Estimated by a model fitted to DFT

Compound; Symmetry; Case; Method; Result
AlAs; F-43m; Au migration by the interstitial mechanism, zinc-blende, charge -1; ML-r2SCAN; migration barrier 0.66 eV
NiSi; -; Ag on Si moving with a neighbouring V_Si, orthorhombic; ML-predicted r2SCAN; rate-limiting migration barrier 1.88 eV
ZnSe; F-43m; Ge interstitial, q = 0, zinc-blende; ML-predicted HSE06; activation energy for migration 0.64 eV
GaSb; -; Hf_Ga–V_Ga pair in the +1 charge state, zinc-blende; estimated r2SCAN; migration barrier 1.88 eV
HfSiO4; -; interstitial W atom with charge +4, zircon-type; ML-predicted HSE06; hopping barrier for long-range diffusion 1.31 eV
C; Fd-3m; vacancy-mediated S diffusion, diamond-cubic, on C's site, paired with a vacancy of C, charge -2; ML-HSE06; hopping barrier for long-range diffusion 7.56 eV
Sc2O3; Ia-3; Cd migration by the vacancy mechanism, bixbyite, on Sc's site, paired with a vacancy of Sc, charge -4; estimated r2SCAN; diffusion barrier 2.31 eV
CdTe; F-43m; O_Te–V_Te complex with charge -2, zinc-blende; ML-estimated r2SCAN; migration barrier 1.82 eV
3C-SiC; -; vacancy-assisted diffusion of substitutional vanadium on C sites, doubly positive; surrogate hybrid DFT (HSE06); migration barrier 5.79 eV
GaP; -; -2 state of Si_P with a neighbouring V_P, zinc-blende; ML-predicted r2SCAN; energy barrier for diffusion (excluding formation) 2.83 eV
monoclinic HfO2; -; interstitial Co in the +3 charge state; estimated HSE06; migration energy 3.72 eV
GaAs; F-43m; hafnium migration by the interstitial mechanism, zinc-blende, charge +3; estimated r2SCAN; migration barrier 1.81 eV
cuprite Cu2O; -; N atom at an interstitial site [+1]; estimated r2SCAN; diffusion barrier 1 eV
bcc Ta; -; In_Ta–V_Ta pair; ML-r2SCAN; migration enthalpy 0.98 eV
InGaAs2; P-4m2; interstitially diffusing Pd carrying total charge +2, ordered zinc-blende; ML-estimated HSE06; migration enthalpy 0.55 eV
bulk 2H-WSe2; -; interstitial In atom, q = +3; estimated HSE06; diffusion barrier 1.38 eV